Estimated by a model fitted to DFT

Q: What does ML-estimated r2SCAN+rVV10 give for a film of hexagonal Zr(101̄1) on cubic ScN(100) (remark: this method failed a lab check: work of separation)?
A: The work of interfacial separation is 2.54 J/m².

Task: estimate the ML-estimated r2SCAN+rVV10 result for a film of tetragonal NbAs(101) on rhombohedral Sb₂TeSe₂(0001) (remark: this method failed a lab check: work of separation).
Answer: work of interfacial separation 0.99 J/m²

Q: What does ML-estimated r2SCAN+rVV10 give for Ce(111)/LiTaO₃(112̄0) (remark: this method failed a lab check: a work of adhesion's change between two substrates)?
A: The work of separation (WoS) is 1.98 J/m².

Task: estimate the ML-estimated r2SCAN+rVV10 result for a film of hexagonal NiSb(0001) on cubic SrTl(100).
Answer: work of interfacial separation 2.26 J/m²

Task: estimate the ML-estimated r2SCAN+rVV10 result for a film of orthorhombic ZrSi₂(001) on hexagonal Hf(101̄1).
Answer: work of interfacial separation 3.99 J/m²

Task: estimate the ML-estimated r2SCAN+rVV10 result for I4/mmm SrO2(001) on Pbam Bi2Al4O9(001).
Answer: work of interfacial separation 0.41 J/m²

Task: estimate the ML-estimated r2SCAN+rVV10 result for a film of hexagonal SrPd₅(112̄1) on rhombohedral NiS(112̄0).
Answer: work of interfacial separation 2.08 J/m²

Q: What does ML-estimated r2SCAN+rVV10 give for P-6m2 WC(10-10) on Fm-3m Co2FeAl(110)?
A: The work of interfacial separation is 4.7 J/m².

Task: estimate the ML-estimated r2SCAN+rVV10 result for I4/mmm NbGa3(101) on R-3c Fe2O3(01-12) (remark: this method failed a lab check: work of separation).
Answer: work of interfacial separation 1.49 J/m²

Task: estimate the ML-estimated r2SCAN+rVV10 result for a film of cubic ZnS(110) on orthorhombic SiS₂(110).
Answer: work of interfacial separation 0.17 J/m²

Q: What does ML-estimated r2SCAN+rVV10 give for P4/nmm NdOBr(001) on Pnma SrZrO3(010)?
A: The work of interfacial separation is 0.48 J/m².

Q: What does ML-estimated r2SCAN+rVV10 give for a film of hexagonal PtSb(101̄0) on trigonal CaCd₂P₂(101̄1) (remark: this method failed a lab check: work of separation)?
A: The work of interfacial separation is 0.79 J/m².

Q: What does ML-estimated r2SCAN+rVV10 give for R-3m NaTmS2(10-14) on Ibam SiS2(010)?
A: The work of interfacial separation is 0.29 J/m².

Q: What does ML-estimated r2SCAN+rVV10 give for a film of cubic YMg(110) on cubic HfMo₂(111)?
A: The work of interfacial separation is 3.47 J/m².

Q: What does ML-estimated r2SCAN+rVV10 give for a film of hexagonal Ru₇B₃(0001) on cubic Cr(111)?
A: The work of interfacial separation is 5.25 J/m².

Q: What does ML-estimated r2SCAN+rVV10 give for Pnma Ni2Si(100) on Cmcm SrSn(111)?
A: The work of interfacial separation is 2.14 J/m².

Q: What does ML-estimated r2SCAN+rVV10 give for a film of cubic Cu₃Au(111) on orthorhombic Ga(001)?
A: The work of interfacial separation is 2.11 J/m².

Q: What does ML-estimated r2SCAN+rVV10 give for a film of cubic Co₂MnGa(110) on tetragonal LaOF(100) (remark: this method failed a lab check: work of separation)?
A: The work of interfacial separation is 1.54 J/m².

Q: What does ML-estimated r2SCAN+rVV10 give for a film of trigonal PtTe₂(0001) on orthorhombic YF₃(101) (remark: this method failed a lab check: work of separation)?
A: The work of interfacial separation is 0.29 J/m².

Task: estimate the ML-estimated r2SCAN+rVV10 result for a film of cubic HfN(100) on GaSe(0001) [P6₃/mmc] (remark: this method failed a lab check: work of separation).
Answer: work of interfacial separation 1.01 J/m²

Q: What does ML-estimated r2SCAN+rVV10 give for Pmmn Cu3Al(100) on P-31c Ti6O(0001)?
A: The work of interfacial separation is 3.97 J/m².

Task: estimate the ML-estimated r2SCAN+rVV10 result for a film of orthorhombic W₂C(010) on rhombohedral SrCN₂(112̄0) (remark: this method failed a lab check: work of separation).
Answer: work of interfacial separation 1.6 J/m²

Q: What does ML-estimated r2SCAN+rVV10 give for a film of cubic PdGa(100) on cubic KI(100) (remark: this method failed a lab check: work of separation)?
A: The work of interfacial separation is 0.62 J/m².

Task: estimate the ML-estimated r2SCAN+rVV10 result for P-3m1 Ag2BaS2(10-11) on P-3m1 SrZn2As2(10-11).
Answer: work of interfacial separation 0.97 J/m²